Machine-learning estimates, not calculations

We ran ML-predicted r2SCAN+rVV10 on the P-3m1 Ta2C(0001)/Fm-3m ZrN(100) interface and found that its work of separation is 2.68 J/m².